# Neural-network predictions for materials that may not exist

TiAl(101) on LiCl(110) (rock salt structure) by ML-r2SCAN+rVV10 with HSE06 band edges → Schottky barrier Φ_n 3.0 eV